Sb2Te3 monolayer in contact with Sb (01-12) by ML-r²SCAN+rVV10 → Wad (unrelaxed) 0.37 J/m^2
ZrNCl monolayer in contact with In (101) by ML-r²SCAN+rVV10 → Wad (unrelaxed) 0.32 J/m^2
PtTe2 monolayer in contact with Pb (110) by ML-r²SCAN+rVV10 → Wad (unrelaxed) 0.55 J/m^2
PdS2 monolayer in contact with Zn (10-10) by ML-r²SCAN+rVV10 → Wad (unrelaxed) 0.44 J/m^2
ZrS2 monolayer in contact with Cd (0001) by ML-r²SCAN+rVV10 → Wad (unrelaxed) 0.59 J/m^2
HfSe2 monolayer in contact with Ti (10-11) by ML-r²SCAN+rVV10 → Wad (unrelaxed) 2.43 J/m^2
monolayer α-In2Se3 (tetrahedral In down) on PtTe by ML-r²SCAN+rVV10 → Wad (unrelaxed) 0.30 J/m^2
monolayer Bi2Te3 on Ru(11-20) by ML-r²SCAN+rVV10 → Wad (unrelaxed) 4.07 J/m^2
monolayer PdSe2 on Pt(100) by ML-r²SCAN+rVV10 → Wad (unrelaxed) 2.27 J/m^2
monolayer ZrS2 on Ta(110) by ML-r²SCAN+rVV10 → Wad (unrelaxed) 3.12 J/m^2
monolayer MoSi2N4 on Ir(100) by ML-r²SCAN+rVV10 → Wad (unrelaxed) 0.54 J/m^2
ZrSe2 monolayer in contact with ZrC (100) by ML-r²SCAN+rVV10 → Wad (unrelaxed) 0.80 J/m^2
MoSi2N4 monolayer in contact with MoSi2 (110) by ML-r²SCAN+rVV10 → Wad (unrelaxed) 0.38 J/m^2
PtSe2 monolayer in contact with NbSe2 by ML-r²SCAN+rVV10 → Wad (unrelaxed) 0.31 J/m^2
antimonene monolayer in contact with TiC (100) by ML-r²SCAN+rVV10 → Wad (unrelaxed) 0.60 J/m^2
monolayer MoTe2 on Ga(010) by ML-r²SCAN+rVV10 → Wad (unrelaxed) 0.64 J/m^2
Bi2Te3 monolayer in contact with ZrSiS by ML-r²SCAN+rVV10 → Wad (unrelaxed) 0.31 J/m^2
monolayer Sb2Te3 on WSi2(110) by ML-r²SCAN+rVV10 → Wad (unrelaxed) 1.38 J/m^2
ZrSe2 monolayer in contact with Ta (111) by ML-r²SCAN+rVV10 → Wad (unrelaxed) 2.25 J/m^2
HfS2 monolayer in contact with Ag (110) by ML-r²SCAN+rVV10 → Wad (unrelaxed) 0.82 J/m^2
MoSSe monolayer (S side down) in contact with NiTe2 by ML-r²SCAN+rVV10 → Wad (unrelaxed) 0.30 J/m^2
monolayer PtS2 on VN(100) by ML-r²SCAN+rVV10 → Wad (unrelaxed) 0.95 J/m^2
monolayer GaTe on Bi(01-12) by ML-r²SCAN+rVV10 → Wad (unrelaxed) 0.28 J/m^2
α-In2Se3 monolayer (tetrahedral In down) in contact with Au (110) by ML-r²SCAN+rVV10 → Wad (unrelaxed) 0.63 J/m^2
ZrSe2 monolayer in contact with TaN (100) by ML-r²SCAN+rVV10 → Wad (unrelaxed) 1.69 J/m^2
Sb2Te3 monolayer in contact with Ag (100) by ML-r²SCAN+rVV10 → Wad (unrelaxed) 0.85 J/m^2
PtTe2 monolayer in contact with Mg (10-10) by ML-r²SCAN+rVV10 → Wad (unrelaxed) 0.76 J/m^2
monolayer GeSe on Cd(0001) by ML-r²SCAN+rVV10 → Wad (unrelaxed) 0.55 J/m^2
ZrSe2 monolayer in contact with Ir (111) by ML-r²SCAN+rVV10 → Wad (unrelaxed) 1.40 J/m^2
GaS monolayer in contact with ZrN (100) by ML-r²SCAN+rVV10 → Wad (unrelaxed) 1.45 J/m^2
WSSe monolayer (S side down) in contact with Ca2N by ML-r²SCAN+rVV10 → Wad (unrelaxed) 1.66 J/m^2
GeS monolayer in contact with CoSi2 (111) by ML-r²SCAN+rVV10 → Wad (unrelaxed) 1.18 J/m^2